Output of a DFT surrogate for materials that may not exist.

Crystal	Theory	Remark	Barrier height ΦBn [eV]
Co(0001)/1L PtTe2 junction	ML-r²SCAN+rVV10 with HSE06 band edges	this method failed a lab check	0.92
MoSi2(110)/1L SnSe2 junction	ML-r²SCAN+rVV10 with HSE06 band edges	this method failed a lab check	0.10
monolayer MoSe2 on PdBi2	ML-r²SCAN+rVV10 with HSE06 band edges	this method failed a lab check	0.39
monolayer α-In2Se3 (tetrahedral In down) on TiC(100)	ML-r²SCAN+rVV10 with HSE06 band edges	this method failed a lab check	0.55
monolayer WSi2N4 on NiTe2	ML-r²SCAN+rVV10 with HSE06 band edges	this method failed a lab check	1.59
Zr(0001)/1L WSSe (Se side down) junction	ML-r²SCAN+rVV10 with HSE06 band edges	this method failed a lab check	0.73
Re(10-10)/1L GeS junction	ML-r²SCAN+rVV10 with HSE06 band edges	this method failed a lab check	0.81
AuAl2(111)/1L antimonene junction	ML-r²SCAN+rVV10 with HSE06 band edges	this method failed a lab check	0.73
CoSi2(110)/1L PtTe2 junction	ML-r²SCAN+rVV10 with HSE06 band edges	this method failed a lab check	0.89
CoSi2(111)/1L WSi2N4 junction	ML-r²SCAN+rVV10 with HSE06 band edges	this method failed a lab check	1.93
Al(110)/1L α-In2Se3 (octahedral In down) junction	ML-r²SCAN+rVV10 with HSE06 band edges	this method failed a lab check	-0.34
Au(110)/1L MoSSe (Se side down) junction	ML-r²SCAN+rVV10 with HSE06 band edges	this method failed a lab check	0.74
In(101)/1L PbI2 junction	ML-r²SCAN+rVV10 with HSE06 band edges	this method failed a lab check	-0.26
monolayer WSe2 on CoSi2(110)	ML-r²SCAN+rVV10 with HSE06 band edges	this method failed a lab check	0.86
monolayer InSe on Zn(10-10)	ML-r²SCAN+rVV10 with HSE06 band edges	this method failed a lab check	0.24
graphite/1L SnO junction	ML-r²SCAN+rVV10 with HSE06 band edges	this method failed a lab check	2.38